Predictions of a model fitted to DFT (not first-principles results):

We ran ML-r2SCAN on Ba$_{3}$Rh(CBi)$_{3}$ [P6$_{3}$/m] and found that its mean linear thermal expansion at 300 K is 13.6 ppm/K.
We ran ML-HSE06 on interstitial F in LiZnF3 [R3c] (remark: further charges may be stable) and found that its transition level above valence band (0/-1) is 1.91 eV.
We ran ML-r2SCAN+rVV10 on 1L Sb$_{2}$Te$_{3}$ supported on Pd(110) and found that its unrelaxed work of separation is 2.59 J/m².
We ran ML-r2SCAN+rVV10 with HSE06 band edges on 1L MoSi$_{2}$N$_{4}$ supported on NbS$_{2}$ (remark: this method failed a lab check) and found that its electron barrier is 2.00 eV.